Estimates for ideal, clean interfaces

We ran surrogate r2SCAN+rVV10 on CuGaS<sub>2</sub>(110) grown on GdGaO<sub>3</sub>(100) and found that its W<sub>sep</sub> is 1.3 J/m^2.

When Ho(0001) grown on cubic TaN(100) is calculated with surrogate r2SCAN+rVV10, the W<sub>sep</sub> is 2.9 J/m^2.